ML estimates for real and hypothetical materials (not simulated directly).

Calculations on Cu2Ru2O5 (P-6m2) with ML-r²SCAN (remark: without LO-TO splitting) yield a highest zone-center phonon of 709 cm-1.